Surrogate-model predictions

monoclinic HfO2, substitutional iron on the hafnium sublattice paired with sulfur replacing an oxygen atom
functional: surrogate HSE06
remark: shallow levels aren't counted
E(-1/-2) − E_VBM: 3.39 eV